Estimates, from a fitted model

# ML-estimated enthalpy of formation from the elements [eV/atom]; ML-estimated tensile modulus [GPa]; ML-estimated Debye temperature θ_D [kelvin]; ML-estimated bulk modulus [GPa]; ML-estimated thermal conductivity [W/(cm K)]
Sm2SeF2 is -3.3 103 294 79 0.0326
LiN6 is 0.29 30.1 337 18 0.0300
PrRhS3 is -1.5 120 336 100 0.0235
K6Sb4RuBr21 is -1.1 14.9 129 13 0.00417
LaMn2Co2 is -0.12 93 256 80 0.065
La2Ag3 is -0.27 47.6 169 56 0.110
Zn0.98Mg0.02O is -1.8 117 426 140 0.251
As0.07P0.93 is -0.03 51 305 26 0.091